Read every value below as a machine-learned estimate of what the stated method would give, not as a calculation or measurement. Some random noise has been added.

Method: ML-predicted hybrid DFT (HSE06); property: pair binding energy for neutral pair from neutral constituents (positive if bound); structure: a vacancy on the oxygen sublattice complexed with ruthenium in an interstitial position in hexagonal lanthanum oxide (#164); value: 2.43 eV.
For the vacancy–As complex (V(Ga)–As(P)) in gallium(III) phosphide, ML-predicted hybrid DFT (HSE06) gives the complex binding energy (positive if bound) for neutral defects as 0.4 eV.
We report the ML-predicted hybrid DFT (HSE06) binding energy of the complex for neutral pair from neutral constituents (> 0 is attractive) for the Hf-Sb pair (HfSi–SbSi) in zircon-type ZrSiO<sub>4</sub> as 0.6 eV.
The binding energy (positive if they attract) (between neutral defects) for the Ni–Ru complex (Ni_i–Ru_i) in ferroelectric orthorhombic HfO2, according to ML-predicted hybrid DFT (HSE06), is 0.0 eV.
As for Cd on Ga's site next to interstitial Mn in zinc-blende GaSb (F-43m), the pair binding energy for neutral pair from neutral constituents (positive means attraction) with ML-predicted hybrid DFT (HSE06) comes out at 1.3 eV.
Next is Sb on C's site next to Se on C's site in 4H-SiC (P63mc), where ML-predicted hybrid DFT (HSE06) puts the complex binding energy for neutral defects (> 0 is attractive) at about -0.12 eV.
The entry for W on Zn's site next to interstitial Ni in zinc-blende ZnSe (F-43m) records the ML-predicted hybrid DFT (HSE06) binding energy (positive if they attract) (between neutral defects) as 1.4 eV.
Within the ML-predicted hybrid DFT (HSE06) approximation, the pairing energy (neutral pair from neutral constituents, energy released on pairing) for a Cl–Ga defect pair (Cl_i–Ga_Al) in AlN takes the value about 0.8 eV.
Evaluating the complex binding energy (neutral defects, positive if bound) for rhenium incorporated on the tungsten sublattice complexed with cobalt at an interstitial site (Re_W–Co_i) in 2H-tungsten disulfide with ML-predicted hybrid DFT (HSE06) gives 0.66 eV.
